| compound | space group | theory | mean plasma frequency [eV] |
|---|---|---|---|
| Al2CoFe4Ti | R3m | ML-r²SCAN, from the Fermi surface | 3.38 |